1. film of PdBi₂ on GaN(101̄0): ML-r²SCAN with HSE06 band edges (remark: this method failed a lab check) Φ_Bn 1.22 eV
2. a-Te₃₅.₇Zr₁.₁O₄₂.₃N₂₀.₉: ML-r²SCAN+rVV10 (remark: a learned potential made the glass) density 5.34 g/cm^3
3. amorphous Ta70S30 oxide: ML-r²SCAN with HSE06's shift (remark: a learned potential made the glass; this method failed a lab check) estimated Tauc gap energy E_T 4.62 eV
4. Y(0001) on C(111) (diamond structure): ML-r²SCAN+rVV10 (remark: this method failed a lab check) ideal work of separation 2.60 J/m²
5. MoSi₂(001) deposited on V₂O₅(001): ML-r²SCAN+rVV10 with HSE06 band edges (remark: this method failed a lab check) Φ_Bn 0.31 eV
6. Ca on β-Ga2O3(-201): ML-r²SCAN interfacial energy -6.42 J/m²
7. O solute in Ta at 750 K: ML-r²SCAN free energy of solute segregation to grain boundaries -1.34 eV
8. Sb(0001) on Ti-ended Ti2SC(0001) (211 MAX structure): ML-r²SCAN+rVV10 (remark: this method failed a lab check) ideal work of separation 2.19 J/m²